The following values are all machine-learning estimates of the named functional's results, rather than calculations or measurements. Some random noise has been added.

Here the binding energy (drop in energy from two distant neutral defects to one neutral pair) for the nearest-neighbour configuration of an added S atom on top of the layer and one P atom in place of a host Se atom in monolayer WSe2 is given by ML-estimated HSE06 as 2.1 eV.
For the neutral complex binding energy of bulk 2H-WS2 containing one Sc atom in an interstitial position and the Bi-on-W substitution as nearest neighbours, ML-estimated HSE06 yields 1.9 eV.
Here the binding energy (drop in energy from two distant neutral defects to one neutral pair) for Bi on the O sublattice and an interstitial Na atom in adjacent positions in the β-Ga2O3 lattice is given by ML-estimated HSE06 as about 1.6 eV.
In the ML-estimated HSE06 description of Sb at a site normally held by S and a single Sn atom replacing Zn side by side in zinc-blende ZnS, the binding energy (drop in energy from two distant neutral defects to one neutral pair) is 3.7 eV.
The binding energy (separated minus paired, all defects neutral) for Cl at an interstitial site paired with the V_Al defect at nearest-neighbour distance in zinc-blende AlAs, according to ML-estimated HSE06, is about 2.6 eV.
Going by ML-estimated HSE06, the neutral complex binding energy for an interstitial Fe atom in the first coordination shell of an extra Sc atom between lattice sites in polar orthorhombic HfO2 should be about 0.2 eV.
Going by ML-estimated HSE06, the binding energy for the 1NN complex of one Cd atom in place of a host Hf atom with Al at a site normally held by Si in hafnon, HfSiO4 (remark: all defects neutral) should be -0.53 eV.
At the ML-estimated HSE06 level, the neutral-pair binding energy (positive when the pair is more stable than its separate neutral parts) for a complex of a single W adatom and Sb on the S sublattice at nearest-neighbour separation in monolayer WS2 is about 1.9 eV.
This section concerns a complex of one Pt atom in place of a host N atom and an empty N lattice site at nearest-neighbour separation in Si2N2O, whose complex binding energy (sum of the two neutral formation energies minus that of the neutral pair) in ML-estimated HSE06 is about 2.4 eV.
